formula & symmetry & system & functional & remark & result \\
\hline
I8Al2Sb(51-1) slab & C2/m, no. 12 & - & ML-RPBE & - & ΔE_Cl (RPBE) -0.02 eV \\
bilayer TaNiTe3 & - & - & ML-r2SCAN+rVV10 & this method failed a lab check & separation work 0.351 J/m² \\
TaCs2F7 & P1, no. 1 & - & ML-DFT-HSE06 & - & high-frequency dielectric constant 2.09 \\
Cs6NaTmTe13W6 & Pmc21 & - & ML-r2SCAN+rVV10 & 4f levels left out & predicted Eg 0.87 eV \\
Gd5Al3O12 & I212121 & - & ML-DFT-r2SCAN & - & electron effective mass m* 1.16 mₑ \\
amorphous As62Al38 oxynitride with 22% N & - & - & ML-DFT-r2SCAN & a learned potential made the glass & energy of formation -1.97 eV per atom \\
Sc3Ni2In3 & P-62m & - & ML-DFT-PBEsol & - & electron-phonon resistivity at 300 K 28.4 μΩ·cm \\
Ge–In0.5625Ga0.4375As0.375P0.625 heterointerface on Si0.75Ge0.25(001) & - & - & ML-HSE06 with spin–orbit coupling & this method failed a lab check & valence band offset Ev(Ge) − Ev(In0.5625Ga0.4375As0.375P0.625) 0.71 eV \\
amorphous Al0.38Sn0.38Nb0.24Ox & - & - & ML-r2SCAN+rVV10 & a learned potential made the glass & ρ 5.05 g cm⁻³ \\
C15H13ClN4O2(100) slab & P-1, no. 2 & from the bulk band edges & ML-r2SCAN+rVV10 & - & ionization potential 5.50 eV \\
Ca2Ba2Si9N3 & P-6m2, no. 187 & - & ML-DFT-r2SCAN & - & predicted Eg 0.00 eV \\
Ca5Sb3/CdTe(001) & - & - & ML-DFT-r2SCAN & - & specific interface energy γi -1.06 J/m² \\
hexagonal Ba4Ta2O9(0001) covered by trigonal HfSe2(0001) & - & - & ML-r2SCAN+rVV10 with HSE06 band edges & - & valence band offset Ev(HfSe2) − Ev(Ba4Ta2O9) -0.21 eV \\
MoCo3Y3La9O28 & P212121, no. 19 & - & ML-r2SCAN+U and HSE06 & - & static relative permittivity 23.0 \\
alpha-Cr & - & dilute solid solution of titanium & ML-DFT-r2SCAN & - & ΔH_sol (elemental solute reference) 0.39 eV \\
cubic BaSe(100)/hexagonal CuScO2(11-20) & - & - & ML-r2SCAN+rVV10 & this method failed a lab check & interface separation energy 0.82 J/m² \\